These calculated values have been blurred a little, so none is exact

[approximate hybrid DFT (HSE06)] ordered Hf₀.₅Zr₀.₅O₂ in #7, Y_{Hf}–F_{O} pair, an ordered alloy: (0/+) donor level above the valence band = -0.04 eV
[approximate hybrid DFT (HSE06)] sinoite (disilicon dinitride oxide), V_{O} defect: (0/2+) transition level above the valence band = 0.9 eV
[approximate hybrid DFT (HSE06)] monoclinic HfO2 in P21/c, N on O's site next to interstitial Li: (2+/3+) triple donor level above the valence band = 1.6 eV
[approximate hybrid DFT (HSE06)] α-aluminium oxide in #167, Y_{Al}–Ti_{Al} pair: (+/2+) double donor level above the valence band = -0.02 eV